Approximate values from a learned model for materials that may not exist (not first-principles results).

Task: estimate the ML-r2SCAN result for the AlGaSb2(001)/Ti3Pt interface.
Answer: interface energy 0.47 J/m²

Task: estimate the ML-r2SCAN result for the GaP(110)/HfIr3 interface.
Answer: interface energy 0.53 J/m²

Task: estimate the ML-r2SCAN result for Ti2Ga3 on SiGe(001).
Answer: interface energy 0.82 J/m²

Q: What does ML-r2SCAN give for NiSi on AlSb(001)?
A: The interface energy is 1.12 J/m².